Calculated results with some random noise added

| Formula | Case | Functional | Energy released by the reaction C_O(+3) + Zr_Hf(0) → C_O–Zr_Hf(+3) [eV] |
|---|---|---|---|
| monoclinic HfO2 | C_O-Zr_Hf pair | approximate HSE06 | -0.23 |